Estimated by a model fitted to DFT

P6_3/mmc Co(0001)/R-3m Ca2AsI(0001) interface by ML-predicted r2SCAN+rVV10 (remark: this method failed a lab check: work of separation) -> work of separation 0.49 J/m²
P4/mcc NbTe4(100)/R-3m BaNiF6(11-20) interface by ML-predicted r2SCAN+rVV10 (remark: this method failed a lab check: work of separation) -> work of separation 0.56 J/m²
P2_1/c Co2Al9(101)/P-3m1 PtS2(0001) interface by ML-predicted r2SCAN+rVV10 (remark: this method failed a lab check: work of separation) -> work of separation 1.48 J/m²
Fm-3m LaBi(100)/Pm-3m TiIr3(100) interface by ML-predicted r2SCAN+rVV10 -> work of separation 2.76 J/m²
Cmcm TaB(010) on Fm-3m Pt(111) by ML-predicted r2SCAN+rVV10 -> work of separation 5.98 J/m²
P-6m2 LiPd(10-11)/Fddd RuGa2(010) interface by ML-predicted r2SCAN+rVV10 (remark: this method failed a lab check: work of separation) -> work of separation 2.64 J/m²
Cmcm CrB(010) on I41md NbAs(103) by ML-predicted r2SCAN+rVV10 -> work of separation 3.67 J/m²
Pm-3m ScPt3(110)/Fd-3m ZnAl2O4(100) interface by ML-predicted r2SCAN+rVV10 (remark: this method failed a lab check: work of separation) -> work of separation 2.56 J/m²
Pnma CaH2(100)/C2/m Lu2Si2O7(110) interface by ML-predicted r2SCAN+rVV10 -> work of separation 1.12 J/m²
I4/mcm CoSn2(100)/Fm-3m HfC(100) interface by ML-predicted r2SCAN+rVV10 -> work of separation 1.47 J/m²
P6_3/mmc V2AlC(0001)/P-62m Pd2Ge(11-21) interface by ML-predicted r2SCAN+rVV10 -> work of separation 4.3 J/m²
F-43m NiMnSb(110) on P6222 NbSi2(10-10) by ML-predicted r2SCAN+rVV10 -> work of separation 2.54 J/m²
R-3m NaErS2(10-14)/R-3c LaAlO3(01-12) interface by ML-predicted r2SCAN+rVV10 -> work of separation 0.97 J/m²
Al(001) on TiO2(100) (rutile structure) by ML-predicted r2SCAN+rVV10 (remark: this method failed a lab check: a work of adhesion's change between two substrates) -> work of separation 1.19 J/m²
Fd-3m MgCu2(110) on P63/mmc Cr2AlC(10-10) by ML-predicted r2SCAN+rVV10 -> work of separation 2.49 J/m²
P6_3/mmc Sr(10-10)/Fm-3m CoSi2(110) interface by ML-predicted r2SCAN+rVV10 -> work of separation 2.29 J/m²
P4/mcc TaTe4(100)/I-42m V3S(110) interface by ML-predicted r2SCAN+rVV10 -> work of separation 1.31 J/m²
I4_1/amd Sn(101)/Pm-3n Nb3Sn(110) interface by ML-predicted r2SCAN+rVV10 -> work of separation 3.5 J/m²
I4/mmm HfH2(112)/Fm-3m La(100) interface by ML-predicted r2SCAN+rVV10 -> work of separation 2.05 J/m²
I4/m Ta4N5(001)/P4_12_12 Ti5Si4(101) interface by ML-predicted r2SCAN+rVV10 -> work of separation 2.65 J/m²
P4_2/mnm MoO2(101)/R-3m LiCoO2(0001) interface by ML-predicted r2SCAN+rVV10 (remark: this method failed a lab check: work of separation) -> work of separation 1.17 J/m²
Fd-3m LuIr2(110)/P6_3/mmc Hf(0001) interface by ML-predicted r2SCAN+rVV10 -> work of separation 5.31 J/m²
Fm-3m TbAs(100) on Fm-3m Rb2Se(111) by ML-predicted r2SCAN+rVV10 (remark: this method failed a lab check: work of separation) -> work of separation 0.37 J/m²
P63/mmc Ru(10-11) on Pnma NiGe(101) by ML-predicted r2SCAN+rVV10 -> work of separation 4.21 J/m²